Estimated by a model fitted to DFT

| Crystal | Method | Remark | Result |
|---|---|---|---|
| C2/m BiSe2(100) on Pn-3m Cu2O(110) | ML-estimated r2SCAN+rVV10 | - | separation work 1.3 J m⁻² |
| cubic CoAl (110) on rhombohedral MoB2 (10-11) | ML-estimated r2SCAN+rVV10 | - | separation work 4.59 J m⁻² |
| Pt(001) on SnO2(100) (rutile structure) | ML-estimated r2SCAN+rVV10 | this method failed a lab check: a work of adhesion's change between two substrates | ideal work of separation (W_sep) 1.76 J m⁻² |
| Pb (001)/Ca-terminated CaSnO3 (010) (orthorhombic perovskite structure) interface | ML-estimated r2SCAN+rVV10 | this method failed a lab check: a work of adhesion's change between two substrates | ideal work of separation (W_sep) 0.45 J m⁻² |
| Fm-3m KF(100) on Pa-3 FeS2(100) | ML-estimated r2SCAN+rVV10 | - | separation work 0.35 J m⁻² |
| tetragonal Ti5Te4 (110) on orthorhombic AlGaN2 (100) [wurtzite (11-20)] | ML-estimated r2SCAN+rVV10 | this method failed a lab check: work of separation | separation work 0.97 J m⁻² |
| cubic ScPtSb (110) on orthorhombic ZrGeTe4 (010) | ML-estimated r2SCAN+rVV10 | - | separation work 0.69 J m⁻² |
| trigonal MgBe2N2 (0001) on columbite-type MgNb2O6 (100) | ML-estimated r2SCAN+rVV10 | - | separation work 1.33 J m⁻² |